Surrogate-model predictions

Compound, Symmetry, System, Functional, Remark, Result
CuAu-I ordered InGaAs2, -, "C on Ga's site next to interstitial K, an ordered alloy", ML-predicted HSE06, -, binding energy (positive if they attract) (between neutral defects) 0.08 eV
zinc-blende GaP, F-43m, substitutional Sr on the Ga site as a nearest neighbour of substitutional N on the P site, ML-predicted HSE06, shallow levels aren't counted, ε(+1/0) above the valence band maximum 0.02 eV
α-Al2O3, -, Ca_Al substitution next to a Sn atom occupying an Al site, ML-estimated HSE06, shallow levels aren't counted, ε(0/-2) above the valence band maximum 6.21 eV
wurtzite GaN, -, complex of K in place of one Ga atom and interstitial Co, surrogate HSE06, -, binding energy associated with K_Ga(-2) + Co_i(+2) → K_Ga–Co_i(0) 2.51 eV
4H-SiC, -, nearest-neighbor pair of substitutional Mg on the Si sublattice and As substituting for Si, estimated HSE06, shallow levels aren't counted, depth of the +1/0 level below the CBM 2.83 eV
wurtzite AlN, -, substitutional Mn on the Al site and substitutional Ca on the Al site on neighbouring sites, ML-HSE06, -, binding energy for Ca_Al(0) + Mn_Al(+2) → Ca_Al–Mn_Al(+2) 0.37 eV
2H-MoS2, P63/mmc, chlorine substituting for sulfur paired with substitutional zirconium on the molybdenum sublattice, ML-estimated HSE06, -, reaction energy gain for Cl_S(+1) + Zr_Mo(-2) → Cl_S–Zr_Mo(-1) 1.27 eV
"Hf0.5Zr0.5O2 in hafnia's polar orthorhombic form, with Hf and Zr in alternate (001) planes", -, Re-on-Zr substitution as a nearest neighbour of Al occupying one Hf site, ML-estimated HSE06, -, binding energy evaluated at the conduction band's bottom -0.27 eV
zinc-blende GaAs, F-43m, cobalt interstitial beside silicon substituting for gallium, ML-estimated HSE06, -, binding energy (positive if they attract) (Si_Ga(+1) + Co_i(+1) + 2 e⁻ → Si_Ga–Co_i(0)) -0.2 eV
hexagonal La2O3, -, Be_La-V_O pair, ML-estimated HSE06, -, binding energy associated with Be_La(0) + v_O(+2) → Be_La–v_O(+2) 0.83 eV
o-HfO2, Pca21, Si on the O sublattice directly beside one F atom in place of a host O atom, ML-estimated HSE06, -, binding energy (positive if they attract) (F_O(+1) + Si_O(+2) → F_O–Si_O(+3)) 0 eV
cubic AlAs, -, F on As's site next to La on Al's site, ML-predicted HSE06, -, binding energy (positive if they attract) (F_As(+2) + La_Al(0) → F_As–La_Al(+2)) 1.12 eV
α-quartz SiO2, -, nearest-neighbor pair of Lu in place of one Si atom and Lu in place of one Si atom, ML-predicted HSE06, shallow levels aren't counted, +1/0 ionization level above the VBM 1.09 eV
zinc-blende SiGe, -, "Sc on the Ge site paired with interstitial Co, an ordered alloy", ML-estimated HSE06, -, binding energy (positive if they attract) (Fermi level at mid-gap) 0.69 eV
tetragonal SrTiO3, -, Cd on Sr's site next to Si on Ti's site, ML-predicted HSE06, -, binding energy (positive if they attract) (Cd_Sr(0) + Si_Ti(0) → Cd_Sr–Si_Ti(0)) -0.03 eV
Si2N2O, Cmc21, single Ca atom replacing Si directly beside a single P atom replacing Si, ML-HSE06, -, binding energy of the 0 complex 1.48 eV